Learned estimates of DFT results for known or invented materials (not first-principles results).

Within ML-r2SCAN+rVV10, the hexagonal BN(0001)/BeO(11-20) interface (remark: this method failed a lab check) is found to have a work of separation of 0.3 J/m^2.
Within ML-DFT (r2SCAN), HfMoSn [I4mm] is found to have a ΔHf of -0.2 eV per atom.
Sr2Te3O8 [#15] was studied in ML-hybrid DFT (HSE06), where its predicted energy band gap equals 4.9 eV.
The (010) face of strontium metaniobate (SrNb2O6) [#12] (from the bulk band edges) was studied in ML-hybrid DFT (HSE06), where its VBM depth below vacuum equals 7.7 eV.